Estimates for ideal, clean interfaces

compound  theory  remark  work of separation (WoS) [J/m2]
fcc Pt(100) on cubic Li<sub>2</sub>Se(111)  ML-estimated r2SCAN+rVV10  this method failed a lab check: work of separation  1.23
P6/mmm ZrB2(0001) on Fd-3m Ti2C(111)  ML-estimated r2SCAN+rVV10  -  9.09